Task: estimate the ML-r2SCAN+rVV10 on a learned potential's paths result for cesium vacancy migration in Cs₂Tl₂Se₃S₃ in Pc (ion charge: 1, path: the easiest).
Answer: migration energy barrier 0.46 eV

Task: estimate the ML-r2SCAN on a learned potential's paths result for Agᵢ diffusion in Ag₂SiS₃ in Cmc2₁ (ion charge: 1, path: the easiest).
Answer: migration energy barrier 0.05 eV

Q: What does ML-r2SCAN on a learned potential's paths give for silver vacancy migration in Ag₂CoSb in I4/mmm (path: the easiest)?
A: The migration energy barrier is 0.32 eV.

Task: estimate the ML-HSE06 on a learned potential's paths result for Baᵢ diffusion in Ba₅Ta₄O₁₅ in P3̄c1 (ion charge: 2, path: the easiest).
Answer: migration energy barrier 0.48 eV

Q: What does ML-HSE06 on a learned potential's paths give for S migration by the interstitial mechanism in In4S3 in Pnnm (path: the easiest)?
A: The migration energy barrier is 0.96 eV.

Q: What does ML-HSE06 on a learned potential's paths give for Iᵢ diffusion in CsGeI₆Cl₅ in P6̄2c (ion charge: -1, path: the easiest)?
A: The migration energy barrier is 0.51 eV.

Task: estimate the ML-r2SCAN+U on a learned potential's paths result for Crᵢ diffusion in CoCrMoO₄ in Imma (ion charge: 1, path: the easiest).
Answer: migration energy barrier 0.98 eV

Task: estimate the ML-r2SCAN on a learned potential's paths result for Nbᵢ diffusion in NbW₄Cr in P4/mmm (path: the easiest).
Answer: migration energy barrier 0.58 eV

Task: estimate the ML-r2SCAN+rVV10 on a learned potential's paths result for Cdᵢ diffusion in Cd₄S₃Se in P4̄3m (ion charge: 2, path: the easiest).
Answer: migration energy barrier 0.54 eV

Q: What does ML-r2SCAN+U on a learned potential's paths give for oxygen vacancy migration in Fe₃(PO₄)(OH)₆·3H₂O in C2/m (ion charge: 2, path: the easiest)?
A: The migration energy barrier is 1.13 eV.

Task: estimate the ML-r2SCAN on a learned potential's paths result for Alᵢ diffusion in NdNi₂Al₂ in I4/mmm (path: the easiest).
Answer: migration energy barrier 0.58 eV

Task: estimate the ML-HSE06 on a learned potential's paths result for Alᵢ diffusion in Al₇GaP₈ in F4̄3m (ion charge: 3, path: the easiest).
Answer: migration energy barrier 1.51 eV